Output of a DFT surrogate for materials that may not exist (not simulated directly).

BaCu3 intermetallic in P-421m was studied in ML-GW (G0W0 from r²SCAN), where its predicted electronic band gap equals 0.50 eV.
Within ML-r2SCAN, Cs8K3RbPo3TeF4 in P-1 is found to have a m_h* of 3.9 m_0.
The (40-1) surface of Nd2SiO5 in C2/c was studied in ML-r2SCAN (remark: 4f levels left out), where its ionisation energy equals 6.07 eV.
thallium lead oxide (TlPbO3) in R-3 was studied in ML-HSE06, where its predicted electronic band gap equals 0.34 eV.